According to ML-r2SCAN+rVV10, C$_{13}$H$_{19}$Br$_{2}$NO (P$\bar{1}$) has an electron DOS mass m$_{de}$ of 7.6 m0.
According to ML-r2SCAN+rVV10, Ba4Se3Br (I4/mmm) has a ρλ product along the best axis of 34.1 ×10⁻¹⁶ Ω m².
At the ML-r2SCAN+rVV10 level, CaEu2NBr3 (P4/mmm) shows a total solar absorptance of an opaque surface of 83.2 %.
According to ML-DFT (r2SCAN), ThB$_{12}$ (thorium dodecaboride) (Fm$\bar{3}$m) has a color coordinate L* of 64.7.
At the ML-r2SCAN+U level, MnGa$_{2}$O$_{4}$ (manganese gallium oxide) (Fd$\bar{3}$m) shows a Debye characteristic temperature from the first moment of the phonon spectrum of 697 K.
According to ML-HSE06 + spin-orbit coupling, the In$_{x}$Al$_{1-x}$Sb (x = 0.625)/In$_{0.4375}$Al$_{0.375}$Ga$_{0.1875}$Sb heterojunction, coherently strained to (001)-oriented AlSb has an estimated energy gap of In$_{0.625}$Al$_{0.375}$Sb of 0.81 eV.
At the ML-DFT (r2SCAN) level, LaGa2Mg4 (Cmmm) shows a reflectance at 450 nm of 62.4 %.
According to ML-DFT (r2SCAN), CaIrGe3 (I4mm) has a bulk resistivity × electron mean free path of 18.7 ×10⁻¹⁶ Ω m².